Machine-learning estimates, not calculations

Crystal; Functional; Remark; Work of separation [J/m²]
InF3(0001) covered by TeO3(10-11); surrogate r2SCAN+rVV10; -; 0.89
MoO3(100) covered by YIr2(100); surrogate r2SCAN+rVV10; this method failed a lab check: work of separation; 2.85
Ru(10-10) covered by MoC(10-10); surrogate r2SCAN+rVV10; -; 5.59
GeAsSe(001) covered by Ba4Sb2O(001); surrogate r2SCAN+rVV10; -; 0.51
Sr2ZnN2(001) covered by La3TaO7(100); surrogate r2SCAN+rVV10; -; 1.06
SrMoO3(110) covered by Pt(111); surrogate r2SCAN+rVV10; this method has passed no lab check, and failed one on pairs that react; 2
K2Pt(111) covered by WSi2(001); surrogate r2SCAN+rVV10; this method failed a lab check: work of separation; 1.91
Cmce CoGe2(111) on Pnma Sb2S3(100); surrogate r2SCAN+rVV10; this method failed a lab check: work of separation; 0.59
CaO(110) covered by Fe(110); surrogate r2SCAN+rVV10; this method failed a lab check: a work of adhesion's change between two substrates; 1.78
CaMg2N2(0001) covered by AuZn(100); surrogate r2SCAN+rVV10; this method failed a lab check: work of separation; 1.47
Pnma HfSi(210) on P63/mcm Nb5N6(10-10); surrogate r2SCAN+rVV10; -; 3.32
Fm-3m NbN(100) on P42/nmc HfO2(001); surrogate r2SCAN+rVV10; this method failed a lab check: work of separation; 2.08
MgAg(110) covered by TiIr3(110); surrogate r2SCAN+rVV10; -; 3.57
P-3m1 Tm2O2S(0001) on P63mc ZnS(0001)B; surrogate r2SCAN+rVV10; -; 0.57
SrSnO3(001) covered by Ce(001); surrogate r2SCAN+rVV10; this method failed a lab check: a work of adhesion's change between two substrates; 3.69
ZrPtGe(100) covered by V(110); surrogate r2SCAN+rVV10; -; 3.9
NaBr(100) covered by B13C2(01-15); surrogate r2SCAN+rVV10; this method failed a lab check: work of separation; 0.39
Co2MnSn(111) covered by Co2MnGe(110); surrogate r2SCAN+rVV10; -; 4.27
hexagonal MoS2(0001) covered by rhombohedral CuAlO2(11-20); surrogate r2SCAN+rVV10; -; 0.52
I41/amd Sn(100) on P4/mmm PdHg(110); surrogate r2SCAN+rVV10; -; 1.63
Ag(100) covered by AlB2-type YSi2(11-20); surrogate r2SCAN+rVV10; -; 1.65
Fm-3m Rb2S(110) on Pnma CaSnO3(001); surrogate r2SCAN+rVV10; -; 0.91
F-43m GaAs(111)A on P63/mmc SrAgP(10-10); surrogate r2SCAN+rVV10; -; 0.95
Zr(0001) covered by YCu5(11-21); surrogate r2SCAN+rVV10; -; 3.32
TiAl3(112) covered by Hf3AlN(001); surrogate r2SCAN+rVV10; -; 2.97
I41/amd ZrSiO4(110) on P4/nmm BaHBr(001); surrogate r2SCAN+rVV10; -; 0.44
Co2Si(001) covered by CuSe2(010); surrogate r2SCAN+rVV10; -; 2.67
MgAg(110) covered by Pd20Te7(01-12); surrogate r2SCAN+rVV10; -; 2.2
Bi2O2Te(101) covered by MnPt(110); surrogate r2SCAN+rVV10; this method failed a lab check: work of separation; 1.39
RbErO2(0001) covered by ZrMo2O8(11-1); surrogate r2SCAN+rVV10; -; 0.57
Fd-3m LuRh2(110) on Pm-3m RuAl(111); surrogate r2SCAN+rVV10; -; 4.63
Cd(0001) on Ti-ended Ti3SiC2(0001) (312 MAX structure); surrogate r2SCAN+rVV10; this method has passed no lab check, and failed one on pairs that react; 3.06